Crystal, Symmetry, System, Method, Remark, Result
"a-SiO2–B2O3–P2O5 (65.8 mol% SiO2, 20.1 mol% B2O3, 14.1 mol% P2O5)", -, -, ML-r2SCAN+rVV10, a learned potential made the glass, Young's modulus 49.4 GPa
V2TcTe(102), No. 131, -, ML-PBEsol, -, work function 4.07 eV
Zn0.9375Mg0.0625Se/Si (substrate: InAs(001)), -, -, ML-HSE06+SOC, this method failed a lab check, hole barrier from the first layer into the second -0.85 eV
ordered HgTe0.8S0.2, No. 160, -, ML-optB86b-vdW, -, estimated band gap 0.00 eV
HfGe2O6, No. 162, Hf_Ge center, ML-r2SCAN with HSE06 band edges, further charges may be stable, transition level above valence band (0/-1) 5.75 eV
monolayer BiOI on NiTe2, -, -, ML-r2SCAN+rVV10 with HSE06 band edges, this method failed a lab check, electron barrier -0.15 eV
ordered Cd0.5Zn0.5Cl2, No. 12, -, ML-r2SCAN+rVV10, -, energy of formation -1.40 eV per atom
Tl3CePu2S6, C2/m, -, ML-HSE06, -, estimated band gap 2.39 eV
Fe29InO40, No. 82, -, ML-r2SCAN, -, energy of formation -1.61 eV per atom
Sn-terminated 211 MAX-type Ti2SnC(0001)/La(111) interface, -, -, ML-r2SCAN+rVV10, this method failed a lab check, work of separation 2.67 J/m²
Sb(0001)/PdS2(001), -, -, ML-r2SCAN+rVV10 with HSE06 band edges, this method failed a lab check, electron barrier 0.17 eV
Na4Cu2O(113), No. 129, -, ML-r2SCAN, -, surface energy 0.34 J/m²
TiO2-terminated cubic perovskite-type BaTiO3(001)/RuAl(110) interface, -, -, ML-r2SCAN+rVV10 with HSE06 band edges, -, electron barrier 0.11 eV
"P-4m2 Ga2AsP(100) [zincblende (110)] on Fm-3m PbSe(100), fit 2", -, -, ML-r2SCAN+rVV10 with HSE06 band edges, -, valence offset (film less substrate) -0.18 eV
YSi(001)/Mg(0001) interface, -, -, ML-r2SCAN+rVV10, this method failed a lab check, work of separation 1.33 J/m²
LaYO3(100)/WSe2(0001) junction, -, -, ML-r2SCAN+rVV10 with HSE06 band edges, -, valence offset (film less substrate) -1.41 eV
diamond(110)–Mg2Y interface, -, -, ML-r2SCAN with HSE06 band edges, this method failed a lab check, electron barrier 4.25 eV
Lu3GdAl4O12, No. 6, "neutral Va_O center, O-rich", ML-r2SCAN, -, defect formation energy 7.02 eV
Fm-3m Ac(100) on Cm InGa3N4(010) [wurtzite (11-20)], -, -, ML-r2SCAN+rVV10 with HSE06 band edges, this method failed a lab check, electron barrier 0.45 eV
Zr-terminated orthorhombic perovskite-type CaZrO3(010)/Sb(0001) interface, -, -, ML-r2SCAN+rVV10, this method failed a lab check, work of separation 0.43 J/m²
Cu3NbNi4, No. 152, "Cu–Nb exchange defect, charge: 0", ML-r2SCAN, -, energy to exchange two nearby atoms 0.41 eV
Mn2NiPd6(010), No. 69, -, an ML model of the study of adsorption in HSE06+D4 (starting from r2SCAN's structures), -, adsorption energy of O by HSE06+D4 1.03 eV
Fe2SnGe, P21212, (100) surface, ML-PBEsol, -, work function 4.56 eV
GaAs0.3125Sb0.6875/AlAs (substrate: InP(110)), -, -, ML-HSE06+SOC, this method failed a lab check, electron barrier from the first layer into the second 0.07 eV
Li4Mn3Cl10, No. 12, -, ML-r2SCAN+U, -, hole mass 4.9 m_e
AgAuO2, No. 14, -, ML-r2SCAN, -, bulk modulus 83 GPa
GaAs0.75Sb0.25/InP (substrate: In0.3125Ga0.6875As0.9375P0.0625(001)), -, -, ML-HSE06+SOC, this method failed a lab check, electron barrier from the first layer into the second -0.07 eV
AgMg(110) on GeO2(100) (rutile structure), -, -, ML-r2SCAN+rVV10 with HSE06 band edges, -, electron barrier -0.10 eV
bilayer SnBr2, -, -, ML-r2SCAN+rVV10, this method failed a lab check, work of separation 0.208 J/m²
Ir3Au3Sn2Sb4, C2/m, "neutral Au vacancy, Au-rich", ML-r2SCAN+rVV10, -, defect formation energy 0.66 eV
SrSnO3/PbZr0.75Sn0.25O3 on Sr0.5Ca0.5HfO3(001), -, -, an ML model of a dielectric-dependent hybrid+SOC, this method failed a lab check, hole barrier from the first layer into the second -1.36 eV
AlSb(001)–NiZn interface, -, -, ML-r2SCAN with HSE06 band edges, this method failed a lab check, electron barrier 0.93 eV